Estimated by a model fitted to DFT

Within ML-r2SCAN+rVV10, Cmcm ZrSi2(010) on R-3m Sr2NBr(10-11) (remark: this method failed a lab check: work of separation) is found to have a work of separation of 0.73 J/m². Within ML-r2SCAN+rVV10, a hexagonal InGaO₃ (101̄2)/orthorhombic P (010) junction is found to have a work of separation of 0.61 J/m². Within ML-r2SCAN+rVV10, a hexagonal SrCuAs (101̄0)/cubic CaS (100) junction is found to have a work of separation of 0.59 J/m². Within ML-r2SCAN+rVV10, a hexagonal CrSb (101̄0)/tetragonal V₃B₂ (100) junction is found to have a work of separation of 3.71 J/m². Fm-3m Ca(100) on R-3m RbNdS2(10-14) was studied in ML-r2SCAN+rVV10 (remark: this method failed a lab check: work of separation), where its work of separation equals 0.69 J/m². P21/m TaSe3(10-1) on Imm2 Cu2GeTe3(101) was studied in ML-r2SCAN+rVV10, where its work of separation equals 0.33 J/m². a rhombohedral SrCN₂ (011̄2)/spinel Co₃O₄ (100) junction was studied in ML-r2SCAN+rVV10, where its work of separation equals 1.51 J/m². Pmmn Cu3Sn(001) on Pm-3m CsCl(110) was studied in ML-r2SCAN+rVV10 (remark: this method failed a lab check: work of separation), where its work of separation equals 0.32 J/m². YSi (010) (CrB type) with a Pt (001) overlayer was studied in ML-r2SCAN+rVV10 (remark: this method has passed no lab check, and failed one on pairs that react), where its work of separation equals 4.44 J/m². Within ML-r2SCAN+rVV10, a L12 NbIr₃ (111)/fcc Co (100) junction is found to have a work of separation of 4.62 J/m². Within ML-r2SCAN+rVV10, a cubic RuAl (100)/half-Heusler YPtSb (100) junction (remark: this method failed a lab check: work of separation) is found to have a work of separation of 3.25 J/m². a cubic PbS (111)/orthorhombic Y₃TaO₇ (110) junction was studied in ML-r2SCAN+rVV10, where its work of separation equals 0.57 J/m². Within ML-r2SCAN+rVV10, Au(001) on Li-ended LiAlO2(101) (γ-LiAlO2 structure) (remark: this method failed a lab check: a work of adhesion's change between two substrates) is found to have a work of separation of 0.63 J/m². a hexagonal MoC (112̄0)/fcc Au (100) junction was studied in ML-r2SCAN+rVV10, where its work of separation equals 2.96 J/m². P-421c Pd4Se(001) on Pbam Ru5Si3(010) was studied in ML-r2SCAN+rVV10, where its work of separation equals 4.05 J/m². a monoclinic Pt₅Se₄ (001)/fcc Pd (100) junction was studied in ML-r2SCAN+rVV10, where its work of separation equals 2.32 J/m². Within ML-r2SCAN+rVV10, a tetragonal Hf₃Ge (100)/B2 TiRe (110) junction is found to have a work of separation of 4.15 J/m². a tetragonal YB₄ (001)/antiperovskite K₃OI (110) junction was studied in ML-r2SCAN+rVV10 (remark: this method failed a lab check: work of separation), where its work of separation equals 0.61 J/m². Within ML-r2SCAN+rVV10, Fm-3m Cu(111) on I4/m Nb4N5(001) is found to have a work of separation of 1.83 J/m². Within ML-r2SCAN+rVV10, a tetragonal Cr₅B₃ (101)/face-centered cubic Ni (110) junction is found to have a work of separation of 4.97 J/m². Within ML-r2SCAN+rVV10, a tetragonal FeNi (001)/hexagonal Ti₂GaC (0001) junction is found to have a work of separation of 4.16 J/m². Within ML-r2SCAN+rVV10, Fd-3m ScNi2(100) on Fm-3m LuS(100) is found to have a work of separation of 2.05 J/m². a tetragonal TiAl₃ (101)/cubic BaO (100) junction was studied in ML-r2SCAN+rVV10 (remark: this method failed a lab check: work of separation), where its work of separation equals 1.15 J/m². Within ML-r2SCAN+rVV10, Pnma BaSi2O5(100) on P-3m1 SrMg2As2(0001) is found to have a work of separation of 0.66 J/m². a bcc Cr (100)/orthorhombic RuB₂ (001) junction was studied in ML-r2SCAN+rVV10, where its work of separation equals 4.52 J/m². Within ML-r2SCAN+rVV10, PtCoO₂ (011̄2) (delafossite type) with a RuAl (110) overlayer (remark: this method has passed no lab check, and failed one on pairs that react) is found to have a work of separation of 3 J/m². a tetragonal Y₂BiO₂ (001)/rhombohedral Ni₃S₂ (101̄1) junction was studied in ML-r2SCAN+rVV10, where its work of separation equals 2.46 J/m². a hexagonal Hf (0001)/cubic AcH₂ (111) junction was studied in ML-r2SCAN+rVV10, where its work of separation equals 2.09 J/m². Within ML-r2SCAN+rVV10, Cmc21 BaMgF4(010) on Pnma La2TiO5(001) is found to have a work of separation of 1.15 J/m². a cubic LaNi₂ (110)/hexagonal Ta₃AlC₂ (0001) junction was studied in ML-r2SCAN+rVV10, where its work of separation equals 3.87 J/m². P6/mmm YSi2(10-11) on P-3m1 ZrTe2(0001) was studied in ML-r2SCAN+rVV10, where its work of separation equals 0.48 J/m². Within ML-r2SCAN+rVV10, P63/mmc PdTe(0001) on P-3m1 SrZn2P2(0001) (remark: this method failed a lab check: work of separation) is found to have a work of separation of 1.83 J/m².